Surrogate-model predictions for possibly hypothetical materials (not first-principles results).

formula	symmetry	case	theory	E<sub>form</sub> [eV]
HgMgBi2	Pmmn	neutral Hg vacancy, Hg-rich	ML-r²SCAN+rVV10	0.43
SrCo<sub>2</sub>(PO<sub>4</sub>)<sub>2</sub>	R-3, No. 148	neutral strontium vacancy (V<sub>Sr</sub>), Sr-rich conditions	ML-r²SCAN+U	9.41